Learned estimates of DFT results for possibly hypothetical materials (not simulated directly).

Lu on 3C-SiC(110) by ML-r2SCAN with HSE06 band edges (remark: this method failed a lab check) -> Schottky barrier to the conduction band 0.66 eV
TiCu2Al/Si(111) interface by ML-r2SCAN with HSE06 band edges (remark: this method failed a lab check) -> Schottky barrier to the conduction band 0.31 eV
TiB2/AlP(110) interface by ML-r2SCAN with HSE06 band edges (remark: this method failed a lab check) -> Schottky barrier to the conduction band 0.61 eV
LaS/Ge(110) interface by ML-r2SCAN with HSE06 band edges (remark: this method failed a lab check) -> Schottky barrier to the conduction band 0.74 eV